# Neural-network predictions for real and hypothetical materials (not first-principles results)

MnSnGe in No. 26 by ML-r²SCAN → modulus of the electron spin polarization P(EF) 1 %
Mg₅Hf₃ in No. 193 by ML-r²SCAN → interband contribution to ε2 at 1.25 eV 44
La₃MgIn₃Ge₂ in No. 189 by ML-r²SCAN → volume per atom 26 Å³ per atom
ScCuAl₅ in No. 123 by ML-r²SCAN → volume-specific absorption cross-section σ_abs/V of a small sphere in H₂O (700–1350 nm) 5.1 μm²/μm³
V₂N₃ in No. 8 by ML-r²SCAN → elastic tensor component C12 123 GPa
Sr₂Ga₃PdRu₃ in No. 123 by ML-r²SCAN → volume-specific absorption cross-section σ_abs/V of a small sphere in H₂O (700–1350 nm) 6.5 μm²/μm³
AuIn2GaO5 in P-3m1 by ML-r²SCAN → Debye temperature from the mean phonon frequency 625 K
RaCaCuO3 in C2/m by ML-r2SCAN shifted to the HSE06 gap → refractive index along the c axis at 589 nm 2.1
Ga₁₆H₁₆NiN₂O₁₀ in No. 2 by ML-r2SCAN+rVV10 shifted to the HSE06 gap → 589 nm absorption coefficient due to k-conserving transitions 0 per μm
HfMg₇Zn₅O₁₄ in No. 42 by ML-r²SCAN → vib. free energy (298 K) 43 meV/atom
Y₂NiPd₃Al₄ in No. 115 by ML-r²SCAN → interband ε2 averaged over 800–2500 nm 36
SrCrCd₂SeO₅ in No. 143 by ML-r²SCAN → predicted rate of change of the minimum vertical gap with the natural logarithm of volume -0.7 eV
YPbV₂Al in No. 65 by ML-r²SCAN → interband contribution to ε2 at 1.5 eV 22
PdGa₂O₄ in No. 122 by ML-r²SCAN → maximum harvesting FOM (e31,f)²/(ε_0ε_r) 0.6 GPa
Mg6Ta2TiAl4Fe2Ni3 in R-3m by ML-r²SCAN → interband contribution to ε2 at 3 eV 15
BiZrNiAg in No. 216 by ML-r²SCAN → reflectance R(λ_dip) 45 %
Gd₃InN in No. 63 by ML-r²SCAN → mass density 8.4 g/cm^3
K₄Ce₂Y₄Te₉Se₃ in No. 1 by ML-r2SCAN+rVV10 shifted to the HSE06 gap → birefringence (λ = 589 nm) 0.6
Sr₂Ag₂SeSF₂ in No. 99 by ML-r²SCAN → vib. free energy (200 K) 0 meV/atom
La₄BiNTe in No. 63 by ML-r2SCAN+rVV10 → volume per atom 30 Å³ per atom
TaPtAs in No. 216, arsenic vacancy (VAs) by ML-r2SCAN with HSE06 band edges (remark: further charges may be stable) → acceptor level (0/-) below Ec 0.4 eV
Ca₂MgSb₂ in No. 36 by ML-r2SCAN+rVV10 and r2SCAN → ωLO,max 291 cm-1
Sn₂Sb₄Pd₉Pt₃ in No. 63 by ML-r²SCAN → lowest unscreened intraband plasma energy over electric-field directions 2.8 eV
Cs₂Ca₃H₂Br₆ in No. 107 by ML-r2SCAN shifted to the HSE06 gap → refractive index at a wavelength of 589 nm 1.8